Machine-learning estimates, not calculations

Compound	Theory	Remark	Result
Nd(0001) grown on TbMg(111)	estimated r²SCAN+rVV10	-	separation work 1.53 J/m^2
LaTe(100) grown on KI(100)	estimated r²SCAN+rVV10	this method failed a lab check: work of separation	separation work 0.25 J/m^2
YSe(100) grown on PbS(100)	estimated r²SCAN+rVV10	this method failed a lab check: work of separation	separation work 1.14 J/m^2
Cmcm ZrSi2(021) on Pm-3m HfRu(111)	estimated r²SCAN+rVV10	-	separation work 4.65 J/m^2
HfB₂(101̄1) grown on Mg₂SiO₄(100)	estimated r²SCAN+rVV10	this method failed a lab check: work of separation	separation work 1.28 J/m^2
TbAs(100) grown on YCuO₂(112̄0)	estimated r²SCAN+rVV10	this method failed a lab check: work of separation	separation work 1.2 J/m^2
Pm-3m YZn(100) on R-3m PdCoO2(01-15)	estimated r²SCAN+rVV10	-	separation work 4.61 J/m^2
TbMg(110) grown on SnTe(110)	estimated r²SCAN+rVV10	this method failed a lab check: work of separation	separation work 1.77 J/m^2
PbCl₂(100) grown on K₂MgH₄(001)	estimated r²SCAN+rVV10	-	separation work 0.22 J/m^2
P-6m2 NbN(10-10) on I4/mmm VNi3(101)	estimated r²SCAN+rVV10	-	separation work 3.79 J/m^2
Hf₃Te₂(001) grown on HfMo₂(100)	estimated r²SCAN+rVV10	-	separation work 2.06 J/m^2
ZrCoBi(100) grown on InP(110)	estimated r²SCAN+rVV10	-	separation work 1.53 J/m^2
CoPt(100) grown on LaRh(001)	estimated r²SCAN+rVV10	-	separation work 3.63 J/m^2
PdGe(011) grown on W₂B(101)	estimated r²SCAN+rVV10	-	separation work 3.54 J/m^2
I4/mmm Ba2ZrO4(110) on P2/c YTaO4(001)	estimated r²SCAN+rVV10	-	separation work 1.64 J/m^2
Ni(001) on ZrO2(110) (polar orthorhombic hafnia structure)	estimated r²SCAN+rVV10	this method failed a lab check: a work of adhesion's change between two substrates	ideal work of separation (W_sep) 2.09 J/m^2
Pm-3m TiRe(110) on Pbam Ti9Se2(010)	estimated r²SCAN+rVV10	-	separation work 3.64 J/m^2
NbRh₃(100) grown on MgCu₂(100)	estimated r²SCAN+rVV10	-	separation work 3.64 J/m^2
tetragonal BaTiO₃(110) grown on YNiSb(110)	estimated r²SCAN+rVV10	-	separation work 1.69 J/m^2
Ni(001)/BaSO₄(100) (baryte structure) interface	estimated r²SCAN+rVV10	this method failed a lab check: a work of adhesion's change between two substrates	ideal work of separation (W_sep) 0.71 J/m^2
Fd-3m C(100) on Pna21 CdP2(010)	estimated r²SCAN+rVV10	-	separation work 2.39 J/m^2
TiO₂(112) [I4₁/amd] grown on Bi₂GeO₅(110)	estimated r²SCAN+rVV10	-	separation work 0.64 J/m^2
I4/mcm Ta5Ge3(110) on P-3m1 La2O3(0001)	estimated r²SCAN+rVV10	this method failed a lab check: work of separation	separation work 2.21 J/m^2
Li₂Se(110) grown on BaHBr(001)	estimated r²SCAN+rVV10	-	separation work 0.23 J/m^2